Zr6Pd7In16 (100) surface (Fm-3m) / ML-r²SCAN+rVV10 / surface energy: 1.27 J/m2